Estimates for ideal, clean interfaces

ML-predicted r²SCAN+rVV10 predicts that NbB (001) on top of TaRu (101) has an ideal work of separation of 4.6 J m⁻².
ML-predicted r²SCAN+rVV10 predicts that P4132 Nb3Al2C(100) on Fm-3m La(100) has an ideal work of separation of 2.87 J m⁻².
ML-predicted r²SCAN+rVV10 gives V2AlC (0001) on top of YCu5 (10-10) an ideal work of separation of 3.58 J m⁻².
ML-predicted r²SCAN+rVV10 gives Fe3Al (100) on top of Sr2ZnN2 (001) (remark: this method failed a lab check: work of separation) an ideal work of separation of 2.34 J m⁻².
ML-predicted r²SCAN+rVV10 predicts that SrZrN2 (10-14) on top of NiF2 (100) has an ideal work of separation of 0.82 J m⁻².
ML-predicted r²SCAN+rVV10 gives Sr (0001) on top of hexagonal YSi2 (10-11) an ideal work of separation of 1.48 J m⁻².
ML-predicted r²SCAN+rVV10 gives PdSe2 (001) on top of YCuS2 (100) an ideal work of separation of 0.42 J m⁻².
ML-predicted r²SCAN+rVV10 gives Co2FeSi (110) on top of RbBr (110) (remark: this method failed a lab check: work of separation) an ideal work of separation of 0.53 J m⁻².
ML-predicted r²SCAN+rVV10 predicts that Cd(0001) on W2C(111) (ζ-Fe2N structure) (remark: this method has passed no lab check, and failed one on pairs that react) has an ideal work of separation of 2.24 J m⁻².
ML-predicted r²SCAN+rVV10 predicts that Co(0001) on RuO2(110) (rutile structure) (remark: this method has passed no lab check, and failed one on pairs that react) has an ideal work of separation of 2.8 J m⁻².
ML-predicted r²SCAN+rVV10 gives ZrTe (10-10) on top of Nb2B3 (111) an ideal work of separation of 1.08 J m⁻².
ML-predicted r²SCAN+rVV10 gives TiSb2 (101) on top of tetragonal MoO2 (100) an ideal work of separation of 1.23 J m⁻².
ML-predicted r²SCAN+rVV10 predicts that ZrSiSe (001) on top of Ca2Al2O5 (110) (remark: this method failed a lab check: work of separation) has an ideal work of separation of 0.6 J m⁻².
ML-predicted r²SCAN+rVV10 predicts that PtAl (110) on top of AlInAs2 (100) [zincblende (110)] (remark: this method failed a lab check: work of separation) has an ideal work of separation of 1.84 J m⁻².
ML-predicted r²SCAN+rVV10 predicts that PtSb (10-10) on top of Cr2AlC (10-10) has an ideal work of separation of 1.45 J m⁻².
ML-predicted r²SCAN+rVV10 gives CuAu (001) on top of cubic GeTe (100) (remark: this method failed a lab check: work of separation) an ideal work of separation of 1.92 J m⁻².